a-Zr-Si-Ti-O-N (cation ratio Zr:Si:Ti = 44:43:13, N/(N+O) = 0.66)
functional: ML-r²SCAN with HSE06's shift
remark: a learned potential made the glass; this method failed a lab check
estimated Tauc gap: 3.13 eV

a-Sn-In-Ga-O (cation ratio Sn:In:Ga = 63:31:6)
functional: ML-r²SCAN with HSE06's shift
remark: a learned potential made the glass; this method failed a lab check
estimated Tauc gap: 2.16 eV

a-HfYZrSiOx (Hf:Y:Zr:Si = 37:27:19:17)
functional: ML-r²SCAN with HSE06's shift
remark: a learned potential made the glass; this method failed a lab check
estimated Tauc gap: 5.50 eV

a-Si-Ta-O-N (cation ratio Si:Ta = 52:48, N/(N+O) = 0.13)
functional: ML-r²SCAN with HSE06's shift
remark: a learned potential made the glass; this method failed a lab check
estimated Tauc gap: 4.23 eV